# Predictions of a model fitted to DFT for possibly hypothetical materials (not first-principles results)

Calculations on amorphous Si84Al11Ta5 oxide with ML-r²SCAN (remark: a learned potential made the glass) yield a formation energy of -2.9 eV/atom. With ML-r²SCAN, we obtain for Fe$_3$O (space group Cmmm) a bulk modulus of 170 GPa. Calculations on GaCuDy (space group C2/m) with ML-r²SCAN yield a plasma frequency of 4.0 eV. Calculations on W with Zn in solid solution (550 K) with ML-r²SCAN yield a free energy of segregation to grain boundaries of -0.9 eV.